Neural-network predictions (not calculations).

calcium copper silver arsenide CaCuAgAs (P4/nmm, #129) by ML-r2SCAN -> interband ε2 at 1.25 eV 9
B12H12Br3O2Sb (P-1, #2) by ML-r2SCAN+rVV10 -> cohesive energy per atom with spin-orbit coupling (SOC) 4.4 eV atom⁻¹
Sr6Pu3Ni6Sn2Ge12 (P3m1) by ML-r2SCAN -> spin polarization of the current -15 %
ordered Hf0.5Zr0.5Ni2Al (P-6m2, #187) by ML-r2SCAN -> ωp,min 3.5 eV